We used a machine-learned model to estimate what the named method would give for every value below; these are not calculations or measurements. Some random noise has been added.

Next is the RuAl(110)/orthorhombic perovskite-type SrHfO3(001) boundary decorated with 7.4 S atoms per square nanometre (remark: this method failed a lab check: a work of adhesion's change between two substrates), where ML-estimated r2SCAN+rVV10 puts the relaxed film-substrate work of separation at 0.6 J/m².
We report the ML-estimated r2SCAN+rVV10 relaxed work of separation for the interface between Os(0001) and B-ended aluminium diboride-type NbB2(0001) containing C impurities at 3.4e14 cm⁻² (remark: this method has passed no lab check, and failed one on pairs that react) as 3.5 J/m².
Based on ML-estimated r2SCAN+rVV10, the work of separation (relaxed separated slabs minus the joined interface, per unit area, with the impurity on its preferred side) for the Cu(001)/B-ended aluminium diboride-type TiB2(0001) boundary decorated with 5.1e14 atoms/cm² of C (remark: this method has passed no lab check, and failed one on pairs that react) is estimated at 3.3 J/m².
The ML-estimated r2SCAN+rVV10 number for the work of adhesion (energy per area to part the interface into relaxed surfaces, leaving the impurity where the energy is lower) of Au(001) on CrB-type VB(111) with 3.8 atoms/nm² of N where the two meet (remark: this method has passed no lab check, and failed one on pairs that react) is about 2.1 J/m².
At the ML-estimated r²SCAN level, the relaxed interfacial work of separation for the Nb(110)/rock salt-type TiN(001) junction incorporating B at an areal density of 10.1 nm^-2 (remark: not checked against measurements) is about 2.3 J/m².
In the ML-estimated r2SCAN+rVV10 description of the AgMg(110)/aluminium diboride-type ScB2(10-11) junction incorporating Cl at a coverage of 0.83 ML (remark: this method has passed no lab check, and failed one on pairs that react), the relaxed film-substrate work of separation is about 1.34 J/m².
Q: What is the ML-estimated r2SCAN+rVV10 interfacial work of separation (both surfaces relaxed, impurity retained by the one that binds it more strongly) for the Tl(0001)/V-ended aluminium diboride-type VB2(0001) stack with an amount of B equivalent to 0.57 ML between the layers (remark: this method has passed no lab check, and failed one on pairs that react)? A: 2.1 J/m².
Within ML-estimated r²SCAN, the relaxed work of separation for α-MoB-type WB(112) covered first with 5.2e14 atoms/cm² of C and then with Ag(111) (remark: not checked against measurements) comes to 1.45 J/m².
